Compound & Space group & Method & ħω_p (intraband, unscreened) [eV] \\
\hline
monoclinic Au₂Cs₂Na & C2/c & ML-r²SCAN & 1.9 \\
monoclinic Pt₁₈Sc₃YZr₂ & C2/m & ML-r²SCAN & 3.4 \\
orthorhombic AcGa₄Sc₂ & Immm & ML-r²SCAN & 2.9 \\
Y3Pd2Na3 & P-62m & ML-r²SCAN & 2.7 \\
ScAl2Pd6Rh3 & Cmmm & ML-r²SCAN & 4.0 \\
cubic ordered Sr₀.₅Ca₀.₅Zn & Fm3̄m & ML-r²SCAN & 5.3 \\
tetragonal B₄Ta₃Te₄Th₉ & P4̄2₁m & ML-r²SCAN & 1.8 \\
Hf3VFe8 & R3m & ML-r²SCAN & 3.3 \\
tetragonal LaPtSi₃ & I4mm & ML-r²SCAN & 4.6 \\
monoclinic Al₆Au₅O₁₂ & P2/m & ML-r²SCAN & 2.4 \\
orthorhombic As₄BiO₆RbY₁₂ & Imm2 & ML-r2SCAN+rVV10 & 2.1 \\
tetragonal Ni₃Rh₁₄Si₆Y₄ & I4/mmm & ML-r²SCAN & 2.5 \\
Hf5Sn2As5P3 & P-62m & ML-r²SCAN & 2.8 \\
orthorhombic Al₆HfInNi₂₁ & Pmna & ML-r²SCAN & 2.7 \\
trigonal CSnTiY & P3̄m1 & ML-r²SCAN & 3.8 \\
cubic CoNiSnZn & F4̄3m & ML-r²SCAN & 6.3 \\
trigonal Au₂La₃MgN₆ & P3̄m1 & ML-r²SCAN & 1.9 \\
orthorhombic Fe₄Ni₁₅Ta & Pmma & ML-r²SCAN & 3.2 \\
La2F2GaGe3 & Cm & ML-r²SCAN & 2.7 \\
orthorhombic AsAu₂Cu₄Si & Pmm2 & ML-r²SCAN & 5.3 \\
monoclinic Bi₇Ga₅Mg₄Zn & Cm & ML-r²SCAN & 2.4 \\
Y10Sc3Ga2AsPt5 & P4/mmm & ML-r²SCAN & 2.4 \\
SrMg5Ag2 & Immm & ML-r²SCAN & 6.0 \\
monoclinic C₂HfTa₂ & C2/m & ML-r²SCAN & 3.8 \\